Estimates for ideal, clean interfaces

NiAs(10-10) [P63/mmc] deposited on InI(010) [Cmcm]
functional: ML-r²SCAN+rVV10
remark: this method failed a lab check: work of separation
work of separation W_sep: 0.47 J/m2

K2PtS2(001) [Immm] deposited on Li2S(111) [Fm-3m]
functional: ML-r²SCAN+rVV10
work of separation W_sep: 0.43 J/m2

P-3m1 AgScSe2(10-12) on Fm-3m NaCl(100)
functional: ML-r²SCAN+rVV10
work of separation W_sep: 0.44 J/m2

PdTe2(0001) [P-3m1] deposited on Pt(100) [Fm-3m]
functional: ML-r²SCAN+rVV10
work of separation W_sep: 2.58 J/m2

Ta(110)/Li3PO4(110)
functional: ML-r²SCAN+rVV10
remark: this method failed a lab check: a work of adhesion's change between two substrates
work of separation W_sep: 0.84 J/m2

ZrSe2(0001) [P-3m1] deposited on Sr4As2O(001) [I4/mmm]
functional: ML-r²SCAN+rVV10
work of separation W_sep: 0.64 J/m2

ErMg(100) [Pm-3m] deposited on Cu2ZnGeS4(001) [I-42m]
functional: ML-r²SCAN+rVV10
remark: this method failed a lab check: work of separation
work of separation W_sep: 3.84 J/m2

Pd2Si(0001) [P-62m] deposited on TaGe2(0001) [P6222]
functional: ML-r²SCAN+rVV10
work of separation W_sep: 2.9 J/m2

TiB2(0001) [P6/mmm] deposited on TlSbTe2(11-20) [R-3m]
functional: ML-r²SCAN+rVV10
remark: this method failed a lab check: work of separation
work of separation W_sep: 2.63 J/m2

R-3 CrCl3(0001) on Fd-3m MgAl2O4(111)
functional: ML-r²SCAN+rVV10
work of separation W_sep: 0.49 J/m2

TiN(100) [Fm-3m] deposited on Ti3SiC2(10-12) [P63/mmc]
functional: ML-r²SCAN+rVV10
work of separation W_sep: 2.45 J/m2

PdSi(101) [Pnma] deposited on Nb(110) [Im-3m]
functional: ML-r²SCAN+rVV10
work of separation W_sep: 3.62 J/m2

Ca(001)/SnO2(110)
functional: ML-r²SCAN+rVV10
remark: this method failed a lab check: a work of adhesion's change between two substrates
work of separation W_sep: 3.08 J/m2

Au(001)/BeO(10−10)
functional: ML-r²SCAN+rVV10
remark: this method failed a lab check: a work of adhesion's change between two substrates
work of separation W_sep: 0.62 J/m2

P-3m1 SrZn2As2(10-11) on I-42d ZnCN2(110)
functional: ML-r²SCAN+rVV10
work of separation W_sep: 0.54 J/m2

CsPbF3(100) [Pm-3m] deposited on Ba3In2O6(001) [I4/mmm]
functional: ML-r²SCAN+rVV10
work of separation W_sep: 0.63 J/m2

P4/mmm CuAu(001) on I41/a BaWO4(101)
functional: ML-r²SCAN+rVV10
remark: this method failed a lab check: work of separation
work of separation W_sep: 0.68 J/m2

GeTe(110) [Fm-3m] deposited on Sr2GeSe4(100) [Ama2]
functional: ML-r²SCAN+rVV10
work of separation W_sep: 0.5 J/m2

Imm2 Cu2SnTe3(121) on C2/c Ta6S(001)
functional: ML-r²SCAN+rVV10
work of separation W_sep: 3.26 J/m2

Y2C(0001) [R-3m] deposited on GeSe(100) [Pnma]
functional: ML-r²SCAN+rVV10
remark: this method failed a lab check: work of separation
work of separation W_sep: 2.12 J/m2

P63/mmc Ru2B3(10-10) on P63/mcm Y5Si3(10-10)
functional: ML-r²SCAN+rVV10
work of separation W_sep: 3.85 J/m2

TaRuSb(110) [F-43m] deposited on PtO2(010) [Pnnm]
functional: ML-r²SCAN+rVV10
work of separation W_sep: 4.3 J/m2

Ag(110) [Fm-3m] deposited on NdScO3(001) [Pnma]
functional: ML-r²SCAN+rVV10
remark: this method failed a lab check: work of separation
work of separation W_sep: 1.11 J/m2

V5Si3(101) [I4/mcm] deposited on RhF3(01-12) [R-3c]
functional: ML-r²SCAN+rVV10
remark: this method failed a lab check: work of separation
work of separation W_sep: 3.31 J/m2

Ni3P(101) [I-4] deposited on TlAgTe(001) [Pnma]
functional: ML-r²SCAN+rVV10
remark: this method failed a lab check: work of separation
work of separation W_sep: 1.63 J/m2

R-3c LaCuO3(01-12) on P63mc ZnO(10-10)
functional: ML-r²SCAN+rVV10
remark: this method failed a lab check: work of separation
work of separation W_sep: 1.38 J/m2

InGaAs2(100) [P-4m2] [zincblende (110)] deposited on PbS(100) [Fm-3m]
functional: ML-r²SCAN+rVV10
work of separation W_sep: 0.4 J/m2

Au(001)/TaB(111)
functional: ML-r²SCAN+rVV10
remark: this method has passed no lab check, and failed one on pairs that react
work of separation W_sep: 3.3 J/m2

Pd3S(001) [Cmcm] deposited on Nb3Te4(10-10) [P63/m]
functional: ML-r²SCAN+rVV10
work of separation W_sep: 1.9 J/m2

MgBr2(0001) [P-3m1] deposited on BP(111)B [F-43m]
functional: ML-r²SCAN+rVV10
work of separation W_sep: 0.21 J/m2

Cr3C2(001) [Pnma] deposited on CuS(0001) [P63/mmc]
functional: ML-r²SCAN+rVV10
work of separation W_sep: 3.66 J/m2

P63/mmc Ti(0001) on Pnma ZrGe(110)
functional: ML-r²SCAN+rVV10
work of separation W_sep: 3.28 J/m2